Estimates from a network trained on simulations for known or invented materials (not first-principles results).

Formula  Space group  System  Method  Remark  Result
monolayer WSSe (S side down) on Zn(0001)  -  -  ML-r2SCAN+rVV10 with HSE06 band edges  this method failed a lab check  Schottky barrier to the conduction band 0.37 eV
IrGe/diamond(001)  -  -  ML-r2SCAN with HSE06 band edges  this method failed a lab check  Schottky barrier to the conduction band 4.75 eV
Al7In3  C2/m  -  ML-r2SCAN meta-GGA  -  plasma energy 9.40 eV
In0.875Al0.125P0.3125Sb0.6875/indium arsenide, coherently strained to (001)-oriented InAs  -  -  ML-HSE06 + SOC  this method failed a lab check  conduction band offset ΔE_c (positive if lower in In0.875Al0.125P0.3125Sb0.6875) -0.66 eV
Au2NiHf3  Cccm, #66  -  ML-r2SCAN meta-GGA  -  orientation-averaged linear expansion coefficient α(300 K) 10.1 10⁻⁶/K
IrY2Si  Amm2, #38  -  ML-r2SCAN meta-GGA  -  predicted band gap 0.00 eV
Fe3Mn2O8  C2/m, #12  -  ML-HSE06 hybrid DFT  -  ε_inf 6.03
monolayer MoTe2 on Bi(01-12)  -  -  ML-r2SCAN+rVV10  -  unrelaxed work of separation W_sep 0.36 J/m^2
BaAsNO3  P4212  N and O on each other's sites, charge: 0  ML-r2SCAN meta-GGA  -  energy cost of swapping two nearby atoms 3.18 eV
In0.125Al0.75Ga0.125N/InAlN (In content 25%), coherently strained to (0001)-oriented GaN  -  -  ML-HSE06 + SOC  this method failed a lab check  conduction band offset ΔE_c (positive if lower in In0.125Al0.75Ga0.125N) -0.42 eV
Y2Li3N3  Cc, #9  -  ML-r2SCAN meta-GGA  -  static ε_r 24.0
Sb(0001) on NiSi2(110) (fluorite structure)  -  -  ML-r2SCAN+rVV10  this method failed a lab check  work of interfacial separation per unit area 0.74 J/m^2